Q: What does ML-r2SCAN give for the (100) surface of Fe5Ge3 (space group I4/mcm)?
A: The workfunction is 4.42 eV.

Task: estimate the ML-r2SCAN result for Sc4Y2C9Se3 (space group P3m1, no. 156).
Answer: bulk modulus B 106 GPa

Q: What does ML-r2SCAN give for intermetallic Tm2Be3Ga6Pt4 (space group P-3m1, no. 164) (remark: 4f levels left out)?
A: The predicted electronic band gap is 0.00 eV.

Task: estimate the ML-HSE06 result for SnAs4O7 (space group P2_1/m, no. 11).
Answer: predicted electronic band gap 3.89 eV

Task: estimate the ML-r2SCAN result for Ba2ReF8 (space group C2/m) (remark: without LO-TO splitting).
Answer: highest Γ-point phonon frequency 610 1/cm

Task: estimate the ML-r2SCAN result for Ba2H2SeSF2 (space group Amm2, no. 38).
Answer: E_form -2.32 eV/atom

Q: What does ML-r2SCAN+rVV10 with HSE06 band edges give for the InP(100)/PbF4(001) heterojunction?
A: The valence band offset (InP relative to PbF4) is 3.18 eV.

Q: What does ML-r2SCAN+rVV10 give for a bilayer of Ba2Tl2Se5 (remark: this method failed a lab check)?
A: The ideal work of separation is 0.325 J m-2.

Task: estimate the ML-r2SCAN result for the (110) RbSbF4 surface (space group Pbam, no. 55) (from the bulk band edges).
Answer: E_vac − E_VBM 6.63 eV

Q: What does ML-HSE06 give for Ti on Hf's site in HfO2 (space group P21/c) (remark: further charges may be stable)?
A: The (0/-) charge transition level above the VBM is 3.73 eV.

Task: estimate the ML-r2SCAN+rVV10 result for the (102) HgCuTeCl surface (space group Pmma, no. 51).
Answer: E_vac − E_VBM 5.15 eV

Q: What does ML-r2SCAN+rVV10 with HSE06 band edges give for the YScO3(001)/KBr(100) heterojunction?
A: The valence band offset (YScO3 relative to KBr) is 1.09 eV.